crystal; symmetry; functional; predicted VBM–CBM gap [eV]
orthorhombic C5F5CuN4; Pca21, #29; ML-HSE06; 3.14
monoclinic Zn8PdGe11O32; C2/m, #12; ML-HSE06; 3.52
rhombohedral CaBi2O4; R3m, #160; ML-G0W0 with spin-orbit coupling; 2.54
LiMg2GaTe4; Pc; ML-HSE06; 2.64
BeS; P3221; ML-G0W0 with spin-orbit coupling; 4.89
tetragonal BaBeSe2; I-42d, #122; ML-HSE06; 2.76
orthorhombic CaSn3Se4; Cmmm, #65; ML-HSE06; 0.11
Mg2HgCdSe4; P-4m2; ML-HSE06; 1.81
Mg5Bi3; Pm-3n; ML-HSE06; 0.00
rhombohedral SrZnCr2O8; R-3, #148; ML-HSE06; 3.95
hexagonal Ni4SiO7; P63, #173; ML-HSE06; 1.63
hexagonal HgMoAs2; P63mc, #186; ML-HSE06; 0.00